A fitted model's guesses (not first-principles results):

1. monoclinic C16H14P4S2 in Pc, no. 7: ML-r2SCAN+rVV10 formation energy 0.02 eV per atom
2. BaSi6ON8 in Imm2, C on O's site: ML-hybrid DFT (HSE06) (remark: further charges may be stable) transition level above valence band (0/-1) 2.85 eV